These calculated values have been blurred a little, so none is exact.

For diffusion of interstitial chlorine in monoclinic zirconia (q = -1) (remark: The r2SCAN search in 240 sites also met a path whose top is at only about 1.1 eV), the migration barrier in the (1 0 0) plane expected from approximate r2SCAN is about 1.9 eV.
For diffusion of interstitial vanadium in zinc-blende boron nitride (q = +2, unpaired electrons: 3) (remark: If the spin changes on the way, to 1 unpaired electrons, the barrier in r2SCAN could be as low as 1.42 eV; If the spin changes on the way, to 1 unpaired electrons, the barrier in HSE06 could be as low as 1.44 eV), the migration barrier for 3D percolation at the approximate r2SCAN level of theory is about 2.0 eV.
For diffusion of interstitial beryllium in zinc-blende gallium antimonide (q = +2) (remark: r2SCAN's barrier changed by +0.40 eV from the smaller supercell to the larger, so it may not be converged in the cell's size), we find the approximate r2SCAN migration barrier for 3D percolation to be 0.2 eV.
The approximate r2SCAN result for the migration barrier for 3D percolation of gallium-vacancy-assisted migration of gallium-site boron in zinc-blende gallium phosphide (q = -3) (remark: The lowest form's or the saddle's largest moves, in the smaller cell and then in HSE06, add up to over 0.8 Å, so HSE06's value is less sure) is 3.06 eV.
The migration barrier for 3D percolation that approximate HSE06 assigns to diffusion of interstitial argon in fluorite-type calcium fluoride (q = 0) is about 1.31 eV.
Method: approximate HSE06; property: migration barrier for 3D percolation; structure: oxygen-vacancy-assisted migration of oxygen-site chlorine in bixbyite yttrium oxide (q = +1) (remark: At the highest saddle the closed shell isn't the lowest electronic state; If the spin changes on the way, to 2 unpaired electrons, the barrier in r2SCAN could be as low as 2.29 eV); value: 1.99 eV.
For Zr migration by the interstitial mechanism in YF3 (Pnma, orthorhombic, charge +2, unpaired electrons: 2) (remark: If the spin changes on the way, to 0 unpaired electrons, the barrier in r2SCAN could be as low as 1.15 eV, or lower if opposite spins part; If the spin changes on the way, to 0 unpaired electrons, the barrier in HSE06 could be as low as 1.09 eV, or lower if opposite spins part), approximate r2SCAN gives the E_mig along [0 1 0] as 1.3 eV.
At the approximate r2SCAN level, the migration barrier in the (0 0 1) plane for tantalum-vacancy-assisted migration of tantalum-site rhenium in WC-type tantalum nitride is 3.8 eV.
For the migration barrier for 3D percolation of diffusion of interstitial nitrogen in fluorite-type calcium fluoride (q = +1, unpaired electrons: 2), approximate HSE06 yields 1.1 eV.
Note that the approximate HSE06 migration barrier for 3D percolation for Cu migration by the vacancy mechanism in ZnSe (F-43m, zinc-blende, on Zn's site, paired with a vacancy of Zn, charge -3) (remark: The guest and the vacancy have formal charges of one sign, so they may repel, and be kept together only by the definition) is about 1.24 eV.
Density functional theory with approximate r2SCAN puts the migration barrier in the (0 0 1) plane for diffusion of interstitial palladium in wurtzite beryllium oxide (q = 0) at 0.12 eV.
